Machine-learning estimates, not calculations

estimated r2SCAN+rVV10 predicts that P63/mmc V2AlC (0001) on top of Fddd TiSi2 (010) has a W_sep of 4.56 J/m².
estimated r2SCAN+rVV10 gives Pbcn Mo2C (010) on top of I-4 Ti3Ge (110) a W_sep of 5.31 J/m².